Crystal & Space group & System & Theory & Remark & Result \\
\hline
Li2B2O5 & C2/m & (100) surface plane & ML-r2SCAN & - & IP 6.30 eV \\
non-crystalline Ga0.1As0.27Se0.63 & - & - & an ML model of a learned potential & - & density 4.36 g/cm3 \\
K2NaCl3 & P-3m1 & - & ML-r2SCAN & - & electronic dielectric constant 2.30 \\
YPtAl4Ge2 & P63mc & - & ML-r2SCAN & - & predicted electronic band gap 0.00 eV \\
TaRh3 on Ge(001) & - & - & ML-r2SCAN with HSE06 band edges & this method failed a lab check & Schottky barrier to the conduction band 0.59 eV \\
TiTaC2 & P4/mmm & (100) surface plane & ML-r2SCAN & - & work function φ 3.63 eV \\
I-doped Al at 500 K & - & - & ML-r2SCAN & - & ΔG_seg at grain boundaries -1.80 eV \\
amorphous Mo39Sn38Al15In8 oxide & - & - & ML-r2SCAN with HSE06's shift & a learned potential made the glass; this method failed a lab check & predicted Tauc band gap 3.70 eV \\
ML PbI2 on an Ag(111) electrode & - & - & ML-r2SCAN+rVV10 with HSE06 band edges & this method failed a lab check & Schottky barrier to the conduction band -0.25 eV \\
TlPbCuSiO4 & P2_1/c & - & ML-HSE06 & - & predicted electronic band gap 2.90 eV \\
Mg2BC & R3m & - & ML-PBEsol & - & electrical resistivity at 300 K 8.0 micro-ohm cm \\
Ba2PbGe2O7 & C2/c & - & ML-HSE06 & - & predicted electronic band gap 4.77 eV \\